Output of a DFT surrogate for materials that may not exist (not first-principles results):

| Crystal | Space group | System | Functional | Remark | Result |
|---|---|---|---|---|---|
| arsenene monolayer contacted by molybdenum(111) | - | - | ML-r2SCAN+rVV10 | - | energy per unit area to separate the interface into unrelaxed slabs 4.41 J/m² |
| Zn2OSe | P3221 | - | ML-DFT-r2SCAN | - | high-frequency dielectric constant ε∞ (r2SCAN) 6.32 |
| platinum diselenide monolayer contacted by HfSiS | - | - | ML-r2SCAN+rVV10 with HSE06 band edges | this method failed a lab check | Schottky barrier height for electrons 0.76 eV |
| lithium oxide (111) (Fm-3m) on cobalt disilicide (111) (Fm-3m) | - | - | ML-r2SCAN+rVV10 | this method failed a lab check | work of separation 0.65 J/m² |
| GeAs4Te7 | P-3m1 | neutral V_{Te}, Te-rich | ML-r2SCAN+D4 | - | ΔEf 1.02 eV |
| amorphous (SiO2)0.335(GeO2)0.314(WO3)0.304(Ga2O3)0.047 | - | - | ML-r2SCAN+rVV10 | a learned potential made the glass | ΔE_form -2.24 eV atom⁻¹ |
| amorphous C49Al27Zr24 oxide | - | - | ML-r2SCAN+rVV10 | a learned potential made the glass | ρ 3.55 g/cm^3 |
| FePd2O6 | P-31m | - | ML-DFT-HSE06 | - | estimated band gap 0.46 eV |
| monoclinic Li3BN2 | - | S_{N} | ML-DFT-HSE06 | further charges may be stable | charge-state transition level (0/−) referenced to the VBM 3.44 eV |
| TiNb7 (10-17) | R-3m | - | ML-DFT-r2SCAN | - | work function Φ 4.14 eV |
| lanthanum oxytelluride (103) (I4/mmm) with a ZrRu(110) (Pm-3m) overlayer | - | - | ML-r2SCAN+rVV10 with HSE06 band edges | this method failed a lab check | Schottky barrier height for electrons 0.95 eV |
| F in the Cu matrix (T = 600 K) | - | - | ML-DFT-r2SCAN | - | free energy change per solute atom on segregation from the bulk to grain boundaries -0.94 eV |
| Ac2Te | P-3m1 | - | ML-r2SCAN+rVV10 | - | formation enthalpy -1.11 eV atom⁻¹ |
| Mg6RhBi2 (013) | Immm | - | ML-r2SCAN+rVV10 | - | work function Φ 3.71 eV |
| MnV3AgF18 | I4/mmm | - | ML-DFT-HSE06 | - | estimated band gap 2.03 eV |
| Cs3Zn(PO3)I4 | Pnma | - | ML-DFT-HSE06 | - | estimated band gap 4.71 eV |